Estimates from a network trained on simulations for materials that may not exist (not simulated directly):

ML-r²SCAN with HSE06 band edges gives the Ni₃Sb/diamond (111) metal-semiconductor junction (remark: this method failed a lab check) a φBn of 4.19 eV. ML-r²SCAN with HSE06 band edges predicts that the ScIn₃/GaAs (110) metal-semiconductor junction (remark: this method failed a lab check) has a φBn of 0.48 eV. ML-r²SCAN with HSE06 band edges gives the Cu₂As/diamond (001) metal-semiconductor junction (remark: this method failed a lab check) a φBn of 4.45 eV. ML-r²SCAN with HSE06 band edges predicts that the ScCo/diamond (001) metal-semiconductor junction (remark: this method failed a lab check) has a φBn of 4.06 eV.